| Crystal | Symmetry | Case | Theory | Remark | Result |
|---|---|---|---|---|---|
| In0.11S0.89 glass | - | - | ML-DFT-r2SCAN | a learned potential made the glass | low-frequency dielectric constant 7.36 |
| monoclinic As2Se3 | C2/m | selenium on the arsenic site, under the most favorable growth conditions for the defect | ML-r²SCAN+rVV10 with HSE06 band edges | further charges may be stable | formation energy with the Fermi level at midgap 0.69 eV |